compound & symmetry & system & functional & swap energy ΔE$_{swap}$ for two nearby atoms [eV] \\
\hline
Pd$_{2}$HfSn & P6$_{3}$/mmc, hexagonal & single Pd ↔ Sn site swap, charge: 0 & ML-r2SCAN & 1.85 \\
IrGa & C2/m, monoclinic & single Ir ↔ Ga site swap, charge: 0 & ML-r2SCAN & 1.75 \\